Estimated by a model fitted to DFT

- hexagonal Ho(10-10) on orthorhombic IrGe(101): surrogate r2SCAN+rVV10 work of separation W_sep 3.87 J/m2
- Ca(111) bonded to scheelite-structured BaWO4(001): surrogate r2SCAN+rVV10 (remark: this method failed a lab check: a work of adhesion's change between two substrates) work of separation W_sep 0.92 J/m2